compound  symmetry  system  functional  solution energy referenced to the solute's elemental chemical potential [eV]
epsilon-cobalt  P4<sub>1</sub>32  Bi at infinite dilution  ML-r2SCAN  2.22